# Properties predicted by machine learning for possibly hypothetical materials

PrMn₂Si₂ [I4/mmm], (112) slab / ML-DFT-r2SCAN / surface energy γ 1.43 J m⁻²
SrHf3N4 [P63/mmc], (10-11) surface / ML-DFT-PBEsol / surface energy γ 1.73 J m⁻²